Neural-network predictions for possibly hypothetical materials (not simulated directly).

[ML-r2SCAN+rVV10] orthorhombic La3SnS6 (Cmc21, No. 36): plasma frequency = 1.0 eV
[ML-LDA] monoclinic Ca6AuGa(1 1 -1) (P21/m, No. 11): surface energy = 0.6 J/m2
[ML-HSE06] Rb2K12Se7 (P-6), Se vacancy (remark: further charges may be stable): transition level above valence band (0/-1) = 3.2 eV
[ML-r2SCAN on a learned potential's paths] orthorhombic MgZr2O5 (Cmcm, No. 63), diffusion of interstitial magnesium, ion charge: 2, path: the easiest: migration barrier = 1.3 eV
[ML-r2SCAN] orthorhombic Mg3ZnSe4 (Pmn21, No. 31): estimated band gap = 3.0 eV
[ML-RPBE] tetragonal Ti5Se4(1 1 0) (I4/m, No. 87): adsorption energy of O by RPBE = -1.2 eV
[ML-r2SCAN] Ba2GaHP4O14 (P-1): mean electron mass = 0.5 m_e
[ML-r2SCAN+rVV10 with HSE06 band edges] rhombohedral oxyfluoride-structured YOF(0001)/Ti(0001) interface: electron barrier = 1.9 eV
[ML-r2SCAN] monoclinic La6Ga4Sn6Rh9Au9 (C2, No. 5): estimated band gap = 0.0 eV
[ML-r2SCAN] orthorhombic MnNi2Al8 (Immm, No. 71): plasma frequency = 3.1 eV
[ML-r2SCAN] a-Si71N6H23 (at.%, density 2.195 g/cm³) (remark: a learned potential made the glass): static dielectric constant = 14
[ML-r2SCAN] rhombohedral Zr3Zn4Sn10Te17(01-15) (R-3m, No. 166): work function = 4.2 eV